# Values estimated by a neural network for materials that may not exist

When a-Al₀.₄₈Mg₀.₄₅Ti₀.₀₇Ox is calculated with ML-HSE06 (remark: a learned potential made the glass), the predicted E_g (with band tails) is 4.66 eV.

When a-Si₀.₆₃Y₀.₂₅La₀.₁₂Ox is calculated with ML-r²SCAN (remark: a learned potential made the glass), the predicted E_g (with band tails) is 4.60 eV.